{"compound": "a-SnTeS (atomic ratio Sn:Te:S = 40:31:29)", "method": "ML-r2SCAN+rVV10", "remark": "a learned potential made the glass", "average bond length [Å]": 2.723}
{"compound": "a-Si–Ga–O–N (31.4 at.% Si, 3.9 at.% Ga, 57 at.% O and 7.8 at.% N)", "method": "ML-r2SCAN+rVV10", "remark": "a learned potential made the glass", "average bond length [Å]": 1.658}
{"compound": "amorphous Ge25W13Se36Te26", "method": "ML-r2SCAN+rVV10", "remark": "a learned potential made the glass", "average bond length [Å]": 2.516}
{"compound": "a-AgAsSe (atomic ratio Ag:As:Se = 8:14:78)", "method": "ML-r2SCAN+rVV10", "remark": "a learned potential made the glass", "average bond length [Å]": 2.474}
{"compound": "amorphous Fe92B8", "method": "ML-r2SCAN meta-GGA", "remark": "a learned potential made the glass", "average bond length [Å]": 2.543}
{"compound": "a-Zn–Sn–Mg–O (32.1 at.% Zn, 10.7 at.% Sn, 1.8 at.% Mg and 55.4 at.% O)", "method": "ML-r2SCAN+rVV10", "remark": "a learned potential made the glass", "average bond length [Å]": 2.016}
{"compound": "amorphous Ge69P10S21", "method": "ML-r2SCAN+rVV10", "remark": "a learned potential made the glass", "average bond length [Å]": 2.415}
{"compound": "a-Sn–In–Al–O (19.5 at.% Sn, 10.8 at.% In, 5.8 at.% Al and 63.9 at.% O)", "method": "ML-r2SCAN+rVV10", "remark": "a learned potential made the glass", "average bond length [Å]": 2.061}
{"compound": "a-Y–Ca–O (33 at.% Y, 8.8 at.% Ca and 58.2 at.% O)", "method": "ML-r2SCAN+rVV10", "remark": "a learned potential made the glass", "average bond length [Å]": 2.296}
{"compound": "a-Zn–Ga–Sn–O (15.4 at.% Zn, 12.6 at.% Ga, 12.6 at.% Sn and 59.4 at.% O)", "method": "ML-r2SCAN+rVV10", "remark": "a learned potential made the glass", "average bond length [Å]": 1.991}
{"compound": "a-SnTeS (atomic ratio Sn:Te:S = 4:90:6)", "method": "ML-r2SCAN+rVV10", "remark": "a learned potential made the glass", "average bond length [Å]": 2.835}
{"compound": "a-AsCH (atomic ratio As:C:H = 81:13:6, mass density 2.175 g cm⁻³)", "method": "ML-r2SCAN+rVV10", "remark": "a learned potential made the glass", "average bond length [Å]": 2.341}
{"compound": "amorphous GaTaP alloy (atomic ratio Ga:Ta:P = 66:24:10)", "method": "ML-r2SCAN meta-GGA", "remark": "a learned potential made the glass", "average bond length [Å]": 2.688}
{"compound": "a-Hf–Al–Nb–O (19.2 at.% Hf, 8.4 at.% Al, 6.1 at.% Nb and 66.3 at.% O)", "method": "ML-r2SCAN+rVV10", "remark": "a learned potential made the glass", "average bond length [Å]": 2.029}
{"compound": "a-Zr–Al–La–O–N (20 at.% Zr, 11.2 at.% Al, 7.3 at.% La, 49.2 at.% O and 12.3 at.% N)", "method": "ML-r2SCAN+rVV10", "remark": "a learned potential made the glass", "average bond length [Å]": 2.162}
{"compound": "a-In–Al–Zn–Sn–O (18.6 at.% In, 13.3 at.% Al, 5.3 at.% Zn, 3.2 at.% Sn and 59.6 at.% O)", "method": "ML-r2SCAN+rVV10", "remark": "a learned potential made the glass", "average bond length [Å]": 2.026}